amorphous In74Zn13Sn8Hf5 oxide by ML-r2SCAN+rVV10 (remark: a learned potential made the glass) → density 6.92 g/cm³